Values estimated by a neural network (not calculations).

ML-r2SCAN+rVV10 predicts that CuAlCOCl4 (space group P-1) has a phonon cutoff frequency of 2199 cm^-1.

ML-r2SCAN predicts that Ta7Ti2CuC9 (space group I4/mmm) has a phonon cutoff frequency of 750 cm^-1.

ML-r2SCAN+U predicts that MnBTeO6 (space group C2/c) has a phonon cutoff frequency of 1090 cm^-1.

ML-r2SCAN gives Co4InMnS8 (space group F-43m) a phonon cutoff frequency of 395 cm^-1.

ML-r2SCAN gives Ti5B6 (space group Cmmm) a phonon cutoff frequency of 811 cm^-1.

ML-r2SCAN predicts that TaCrO4 (space group P2/c) has a phonon cutoff frequency of 848 cm^-1.

ML-r2SCAN predicts that Gd4Li5Si4O16F (space group I-4) has a phonon cutoff frequency of 1031 cm^-1.

ML-r2SCAN+rVV10 gives CdY2Se4 (space group Fd-3m) a phonon cutoff frequency of 244 cm^-1.

ML-r2SCAN+rVV10 predicts that BiYOSe2 (space group P4/nmm) has a phonon cutoff frequency of 556 cm^-1.

ML-r2SCAN+rVV10 gives AlAsTe3 (space group Pnma) a phonon cutoff frequency of 334 cm^-1.

ML-r2SCAN+rVV10 gives MgNaP (space group P63mc) a phonon cutoff frequency of 396 cm^-1.

ML-r2SCAN+rVV10 predicts that YKTe2 (space group P321) has a phonon cutoff frequency of 195 cm^-1.

ML-r2SCAN gives AlFe4 (space group I4/m) a phonon cutoff frequency of 361 cm^-1.

ML-r2SCAN+rVV10 gives W3Se4 (space group I-42m) a phonon cutoff frequency of 281 cm^-1.

ML-r2SCAN predicts that ZnAu3 (space group P63/mmc) has a phonon cutoff frequency of 158 cm^-1.

ML-r2SCAN+rVV10 predicts that Sr(H2PO2)2 (space group C2/c) has a phonon cutoff frequency of 2522 cm^-1.

ML-r2SCAN gives Mg5Si2S8F2 (space group P21/c) a phonon cutoff frequency of 668 cm^-1.

ML-r2SCAN+rVV10 predicts that PtFr2H2 (space group I4/mmm) has a phonon cutoff frequency of 1657 cm^-1.

ML-r2SCAN+rVV10 predicts that Rb2GeAs2 (space group Ibam) has a phonon cutoff frequency of 270 cm^-1.

ML-r2SCAN+rVV10 gives CaLa2O4 (space group C2/m) a phonon cutoff frequency of 588 cm^-1.

ML-r2SCAN gives PtOs5O8 (space group P-6m2) a phonon cutoff frequency of 740 cm^-1.

ML-r2SCAN predicts that Cr4AlSe8 (space group F-43m) has a phonon cutoff frequency of 345 cm^-1.

ML-r2SCAN gives MgKH3 (space group R-3m) a phonon cutoff frequency of 1329 cm^-1.

ML-r2SCAN gives Al6Ti10S (space group P-31m) a phonon cutoff frequency of 424 cm^-1.

ML-r2SCAN gives Zn9Mg5 (space group R-3m) a phonon cutoff frequency of 277 cm^-1.

ML-r2SCAN gives TiMg14Ca (space group P-6m2) a phonon cutoff frequency of 292 cm^-1.

ML-r2SCAN gives NiP2O6 (space group Pmna) a phonon cutoff frequency of 1334 cm^-1.

ML-r2SCAN gives CuMnSnSe4 (space group Imma) a phonon cutoff frequency of 241 cm^-1.

ML-r2SCAN predicts that η-Ni3W3C has a phonon cutoff frequency of 669 cm^-1.

ML-r2SCAN+rVV10 gives La3CsPbS7 (space group P63) a phonon cutoff frequency of 331 cm^-1.

ML-r2SCAN predicts that MoIrP (space group Pnma) has a phonon cutoff frequency of 456 cm^-1.

ML-r2SCAN+rVV10 gives InBiSe (space group C2/m) a phonon cutoff frequency of 201 cm^-1.